Compound; Symmetry; Case; Theory; Remark; (+/0) level relative to the valence band maximum [eV]
monoclinic Y₂S₃; C2/m; native sulfur interstitial (Sᵢ); ML-PBE0; further charges may be stable; 0.5